Machine-learning estimates for real and hypothetical materials (not first-principles results):

ML-r2SCAN gives Hf2Co3Ni4 (space group Fmmm) a predicted band-gap energy of 0.00 eV.
ML-r2SCAN+rVV10 gives In6Bi4Te15As2 (space group #10) a predicted band-gap energy of 0.37 eV.
ML-r2SCAN+rVV10 gives Ba4La3Th2As6 (space group #139) a predicted band-gap energy of 0.00 eV.
ML-r2SCAN+U gives Ba2CaCo2O6 (space group #166) a predicted band-gap energy of 1.91 eV.
ML-r2SCAN predicts that Y3ZnGa11Ag4 (space group #10) has a predicted band-gap energy of 0.00 eV.
ML-r2SCAN gives Sc15Ga8Bi4Te5 (space group I4/mmm) a predicted band-gap energy of 0.00 eV.
ML-r2SCAN predicts that Ti3SiW4 (space group #139) has a predicted band-gap energy of 0.00 eV.
ML-r2SCAN predicts that Sr2CuZn3Ir4 (space group I4/mmm) has a predicted band-gap energy of 0.00 eV.
ML-r2SCAN predicts that TiVCu6P4Se4 (space group P-4m2) has a predicted band-gap energy of 0.00 eV.
ML-r2SCAN predicts that HfPtGa2 (space group P4/nmm) has a predicted band-gap energy of 0.00 eV.
ML-r2SCAN+rVV10 predicts that Cu5In2S7 (space group C2) has a predicted band-gap energy of 0.00 eV.
ML-r2SCAN predicts that Sr5SnP2 (space group #33) has a predicted band-gap energy of 0.66 eV.
ML-r2SCAN predicts that CaSc2Zr2N5 (space group #139) has a predicted band-gap energy of 0.00 eV.
ML-r2SCAN+rVV10 predicts that YbBi2Te2Au4 (space group C2/m) has a predicted band-gap energy of 0.00 eV.
ML-r2SCAN+rVV10 predicts that Sr7Ca3Cu4Ge3Pd3 (space group #160) has a predicted band-gap energy of 0.00 eV.
ML-r2SCAN+rVV10 predicts that BiNbO4 (space group #52) has a predicted band-gap energy of 3.40 eV.